Surrogate-model predictions

{"compound": "baddeleyite (ZrO2)", "system": "C_O-Cu_Zr pair", "method": "ML-predicted HSE06", "association energy for C_O(+2) + Cu_Zr(-2) → C_O–Cu_Zr(0) [eV]": 3.96}
{"compound": "monoclinic HfO2", "system": "complex of fluorine on the oxygen site and lanthanum at a hafnium site", "method": "surrogate HSE06", "binding energy (positive if they attract) (between neutral defects) [eV]": 5.35}
{"compound": "α-Al2O3", "space_group": "R-3c", "system": "Cd_Al-O_i complex", "method": "estimated HSE06", "charge-conserving binding energy for Cd_Al(-1) + O_i(0) → Cd_Al–O_i(-1) [eV]": 0.28}
{"compound": "4H-SiC", "space_group": "P63mc", "system": "substitutional Al on the Si site as a nearest neighbour of N on the C sublattice", "method": "ML-predicted HSE06", "binding energy (positive if they attract) (Al_Si(-1) + N_C(+1) → Al_Si–N_C(0)) [eV]": 0.96}